# Output of a DFT surrogate for possibly hypothetical materials

We ran an ML model of a learned potential on Te39Ga21S21Sb19 glass and found that its dens. is 5.08 g/cm^3.
When Te53S29Sb15Sn3 glass is calculated with an ML model of a learned potential, the dens. is 5.11 g/cm^3.
When Ge0.57Zn0.43O0.9N0.44 glass is calculated with an ML model of a learned potential, the dens. is 4.10 g/cm^3.
When amorphous As65Mg30Ti5 oxide is calculated with an ML model of a learned potential, the dens. is 3.55 g/cm^3.
We ran an ML model of a learned potential on SiO2-TiO2 glass (molar ratio 85:15) and found that its dens. is 2.28 g/cm^3.
When Se53Si25Sb22 glass is calculated with an ML model of a learned potential, the dens. is 3.90 g/cm^3.
We ran an ML model of a learned potential on Se75As13Si12 glass and found that its dens. is 3.76 g/cm^3.
When amorphous Si45Ta32La23 oxide is calculated with an ML model of a learned potential, the dens. is 4.99 g/cm^3.